{"formula": "HfTi5Rh6", "sg": "Immm", "xc": "ML-r2SCAN meta-GGA", "luminous transmittance T_lum for a 10 nm thin film [%]": 21}
{"formula": "AgAs₂Se₄", "sg": "P1̄, No. 2", "xc": "ML-r2SCAN+rVV10", "luminous transmittance T_lum for a 10 nm thin film [%]": 39}